Surrogate-model predictions for real and hypothetical materials (not simulated directly).

- tetragonal LaCu₄Sn₃ (P4/mmm): ML-DFT (r2SCAN) 650 nm reflectance 48.8 %
- cubic Zr₃Ru₅ (Im3̄m): ML-DFT (r2SCAN) 650 nm reflectance 57.5 %
- orthorhombic YCoGe₂ (Immm): ML-DFT (r2SCAN) 650 nm reflectance 43.8 %
- trigonal Hf₃Zr₃Ta₆Ti₅N₂₁ (P3₁12): ML-DFT (r2SCAN) 650 nm reflectance 36.6 %